Surrogate-model predictions

According to estimated HSE, the O self-interstitial complexed with P on the Hf site (O_i–P_Hf) in monoclinic HfO2 has a binding energy of the complex for P_Hf^+ + O_i^2+ -> (P_Hf-O_i)^3+ (positive = bound) of 0.31 eV.
According to surrogate r²SCAN, the Cl–vacancy pair moving on the O sublattice in MgO (q = -1) has a migration barrier of 5.07 eV.
At the estimated HSE level, Mn at an interstitial site complexed with a vacant B site (Mn_i–Va_B) in c-BN shows a binding energy of the complex for Va_B^0 + Mn_i^2+ -> (Va_B-Mn_i)^2+ (positive = bound) of 5.07 eV.
According to ML-estimated HSE, Sb on Si's site next to a vacancy of Si in 4H-SiC [P63mc] (remark: shallow levels aren't counted) has an acceptor ionization energy (0/−) of 1.89 eV.
At the ML-estimated HSE level, As on In's site next to Mg on In's site in zinc-blende InP [F-43m] (remark: shallow levels aren't counted) shows an acceptor ionization energy (0/−) of 1.15 eV.
According to ML-predicted HSE, Mn at an interstitial site complexed with In on the Ga site (Mn_i–In_Ga) in β-Ga2O3 has a binding energy of the complex for neutral defects (positive = bound) of 0.06 eV.
At the estimated HSE level, a Si-on-N antisite complexed with Ga on the Si site (Si_N–Ga_Si) in beta-N4Si3 (remark: shallow levels aren't counted) shows a (2+/+) level's depth below the conduction band minimum of 4.34 eV.
At the ML-estimated r²SCAN level, the Ti–vacancy pair moving on the B sublattice in zincblende AsB (q = -4) shows a migration barrier of 3.64 eV.
According to ML-predicted r²SCAN, the Si–vacancy pair moving on the N sublattice in AlN (q = 0) has a migration barrier of 4.99 eV.
According to ML-estimated HSE, Ag on Si's site next to Sb on Si's site in diamond cubic Si [Fd-3m] has a binding energy of the complex for Ag_Si^0 + Sb_Si^+ -> (Ag_Si-Sb_Si)^+ (positive = bound) of 0.32 eV.
At the ML-estimated HSE level, Be at an interstitial site complexed with K on the Si site (Be_i–K_Si) in quartz (O2Si) [P3_221] shows a binding energy of the complex for K_Si^0 + Be_i^2+ -> (K_Si-Be_i)^2+ (positive = bound) of 2.56 eV.
According to estimated HSE, Fe on Al's site next to Hf on Al's site in alpha-Al2O3 [R-3c] has a binding energy of the complex for Fe_Al^0 + Hf_Al^+ -> (Fe_Al-Hf_Al)^+ (positive = bound) of 0.19 eV.
According to estimated HSE, Si on the Ga site complexed with Se on the P site (Si_Ga–Se_P) in GaP (remark: shallow levels aren't counted) has a (2+/0) level relative to the valence band maximum of 2.01 eV.
According to surrogate HSE, Fe on Zr's site next to interstitial H in HfZrO4 [Pc] (an ordered alloy) (remark: shallow levels aren't counted) has a (3−/4−) level relative to the valence band maximum of 5.32 eV.
According to estimated HSE, vanadium at an interstitial site complexed with F on the Se site in 2H-Se2W [P6_3/mmc] (remark: shallow levels aren't counted) has a (2+/+) level relative to the valence band maximum of 0.47 eV.
According to surrogate HSE, Y on the Zn site complexed with C on the Zn site (Y_Zn–C_Zn) in TeZn has a binding energy of the complex for p-type limit, EF = Ev (positive = bound) of -0.2 eV.